Estimates for ideal, clean interfaces

At the estimated r2SCAN+rVV10 level, a C2/c Pd$_{5}$B$_{2}$(201)/P6$_{3}$/mmc K$_{3}$As(10$\bar{1}$1) stack (remark: this method failed a lab check: work of separation) shows an ideal work of separation (W$_{sep}$) of 1.37 J m-2.

According to estimated r2SCAN+rVV10, a P4$_{2}$/mnm MoO$_{2}$(101)/I4/mmm NbPd$_{3}$(112) stack has an ideal work of separation (W$_{sep}$) of 3.09 J m-2.

At the estimated r2SCAN+rVV10 level, Fm-3m TiN(100) on I4/mcm Ba3TiS5(001) (remark: this method failed a lab check: work of separation) shows an ideal work of separation (W$_{sep}$) of 0.72 J m-2.

At the estimated r2SCAN+rVV10 level, Pm-3m LaCd(100) on Fdd2 Y3Ge5(001) shows an ideal work of separation (W$_{sep}$) of 2.4 J m-2.

According to estimated r2SCAN+rVV10, a P4/nmm ZrSiS(001)/Fm$\bar{3}$m VN(100) stack has an ideal work of separation (W$_{sep}$) of 0.87 J m-2.

At the estimated r2SCAN+rVV10 level, a P$\bar{4}$3m Cu$_{3}$TaSe$_{4}$(100)/I4$_{1}$/a BaWO$_{4}$(001) stack shows an ideal work of separation (W$_{sep}$) of 0.73 J m-2.

According to estimated r2SCAN+rVV10, a film of NiAl(110) on Si$_{3}$N$_{4}$(0001) (α-silicon nitride type) (remark: this method failed its lab check) has a separation work of 1.82 J m-2.

At the estimated r2SCAN+rVV10 level, a Cmcm ZrGe$_{2}$(021)/Cmcm HfSi$_{2}$(021) stack shows an ideal work of separation (W$_{sep}$) of 2.99 J m-2.

At the estimated r2SCAN+rVV10 level, a P$\bar{6}$m2 TaN(11$\bar{2}$0)/P$\bar{3}$m1 Ce$_{2}$N$_{2}$Se(01$\bar{1}$1) stack (remark: this method failed a lab check: work of separation) shows an ideal work of separation (W$_{sep}$) of 2.2 J m-2.

At the estimated r2SCAN+rVV10 level, a Pm$\bar{3}$m ZrRu(100)/I4/mcm Zr$_{2}$Si(101) stack shows an ideal work of separation (W$_{sep}$) of 4.72 J m-2.

According to estimated r2SCAN+rVV10, a Pm$\bar{3}$m AuZn(110)/Fm$\bar{3}$m ScN(100) stack (remark: this method failed a lab check: work of separation) has an ideal work of separation (W$_{sep}$) of 1.25 J m-2.

At the estimated r2SCAN+rVV10 level, a Fm$\bar{3}$m TbAs(100)/Pm$\bar{3}$m NdZn(100) stack shows an ideal work of separation (W$_{sep}$) of 2.1 J m-2.

At the estimated r2SCAN+rVV10 level, a P6$_{3}$/mmc Cr$_{2}$AlC(10$\bar{1}$0)/Fm$\bar{3}$m Au(110) stack shows an ideal work of separation (W$_{sep}$) of 2.23 J m-2.

According to estimated r2SCAN+rVV10, an Im$\bar{3}$m Ra(110)/F$\bar{4}$3m BN(110) stack (remark: this method failed a lab check: work of separation) has an ideal work of separation (W$_{sep}$) of 1.2 J m-2.

According to estimated r2SCAN+rVV10, Fm-3m TiN(100) on Fm-3m ZrO2(110) (remark: this method failed a lab check: work of separation) has an ideal work of separation (W$_{sep}$) of 1.58 J m-2.

At the estimated r2SCAN+rVV10 level, a R$\bar{3}$m NaInS$_{2}$(10$\bar{1}$4)/P$\bar{3}$m1 Nd$_{2}$O$_{2}$Se(01$\bar{1}$1) stack shows an ideal work of separation (W$_{sep}$) of 0.88 J m-2.